A fitted model's guesses for real and hypothetical materials

amorphous Nb43Mo37K20 oxide by ML-r2SCAN+rVV10 (remark: a learned potential made the glass) => formation energy -2.6 eV/atom
Co0.54Ca0.09B0.37 glass by ML-r²SCAN (remark: a learned potential made the glass) => formation energy 0.0 eV/atom
Fe0.38Co0.27Ta0.19Mg0.16 glass by ML-r²SCAN (remark: a learned potential made the glass) => formation energy 0.1 eV/atom
amorphous silicon calcium oxynitride (Ca/(Si+Ca) = 0.41, N/(N+O) = 0.54) by ML-r2SCAN+rVV10 (remark: a learned potential made the glass) => formation energy -2.1 eV/atom
amorphous Co81Sc11Si8 by ML-r²SCAN (remark: a learned potential made the glass) => formation energy -0.1 eV/atom
amorphous As0.06P0.13Te0.21S0.6 by ML-r2SCAN+rVV10 (remark: a learned potential made the glass) => formation energy 0.0 eV/atom
amorphous Hf0.47La0.35Si0.13Ba0.05O1.78 by ML-r2SCAN+rVV10 (remark: a learned potential made the glass) => formation energy -3.7 eV/atom
amorphous Sn0.57Ge0.43O2 by ML-r2SCAN+rVV10 (remark: a learned potential made the glass) => formation energy -1.7 eV/atom